# Approximate values from a learned model (not calculations)

1. cubic ScPt₃ (100)/orthorhombic Li₂PdO₂ (011) stack: ML-r2SCAN+rVV10 with HSE06 band edges (remark: this method failed a lab check) E_c − E_F at the interface 1.0 eV
2. tetragonal CuAu (101)/tetragonal ZnF₂ (110) stack: ML-r2SCAN+rVV10 with HSE06 band edges (remark: this method failed a lab check) E_c − E_F at the interface 1.5 eV
3. Fm-3m TiC(100) on Pbca ZnAs(100): ML-r2SCAN+rVV10 with HSE06 band edges (remark: this method failed a lab check) E_c − E_F at the interface 0.7 eV
4. I4/mcm Mo5Si3(101) on P63mc ZnO(11-20): ML-r2SCAN+rVV10 with HSE06 band edges (remark: this method failed a lab check) E_c − E_F at the interface 0.0 eV
5. MAX-phase Ti₂AlN (0001)/hexagonal ZnO (10-10) stack: ML-r2SCAN+rVV10 with HSE06 band edges (remark: this method failed a lab check) E_c − E_F at the interface -0.1 eV
6. Fm-3m HfN(100) on F-43m AlP(110): ML-r2SCAN+rVV10 with HSE06 band edges (remark: this method failed a lab check) E_c − E_F at the interface 0.8 eV
7. Cmcm TiSi2(010) on Pm-3m KMgF3(110), fit 3: ML-r2SCAN+rVV10 with HSE06 band edges (remark: this method failed a lab check) E_c − E_F at the interface 2.4 eV
8. I41md TaP(001) on Pnma GdGaO3(100): ML-r2SCAN+rVV10 with HSE06 band edges (remark: this method failed a lab check; 4f levels left out) E_c − E_F at the interface 1.8 eV
9. P63/m Ti3Se4(10-10) on Imma SiB3(100), fit 2: ML-r2SCAN+rVV10 with HSE06 band edges (remark: this method failed a lab check) E_c − E_F at the interface 0.9 eV
10. cubic YPd₃ (110)/cubic MgS (100) stack: ML-r2SCAN+rVV10 with HSE06 band edges (remark: this method failed a lab check) E_c − E_F at the interface 1.5 eV
11. cubic LuPd (100)/orthorhombic Ba₂ZnBi₂ (010) stack: ML-r2SCAN+rVV10 with HSE06 band edges (remark: this method failed a lab check) E_c − E_F at the interface 0.2 eV
12. tetragonal Nb₄O₅ (100)/cubic LaN (100) stack: ML-r2SCAN+rVV10 with HSE06 band edges (remark: this method failed a lab check) E_c − E_F at the interface -0.5 eV